Estimated by a model fitted to DFT

Fm-3m Au(100) on P-4m2 AlInAs2(001) [zincblende (100)] by estimated r²SCAN+rVV10 (remark: this method failed a lab check: work of separation) -> work of separation (WoS) 1.5 J/m2
F-43m CdSe(111)A on F-43m InAs(111)A by estimated r²SCAN+rVV10 -> work of separation (WoS) 0.8 J/m2
TiTe2(0001) (P-3m1) on a PdCoO2(01-12) (R-3m) substrate by estimated r²SCAN+rVV10 -> work of separation (WoS) 0.6 J/m2
SrTl(111) (Pm-3m) on a BaMg2Bi2(0001) (P-3m1) substrate by estimated r²SCAN+rVV10 (remark: this method failed a lab check: work of separation) -> work of separation (WoS) 1 J/m2